{"formula": "Al2 Fe1 La1 Mg1", "sg": "P4/mmm, #123", "xc": "ML-r2SCAN meta-GGA", "Drude plasma frequency [eV]": 2.16}
{"formula": "Er1 Ru2 Si2", "sg": "I4/mmm, #139", "xc": "ML-r2SCAN meta-GGA", "Drude plasma frequency [eV]": 4.78}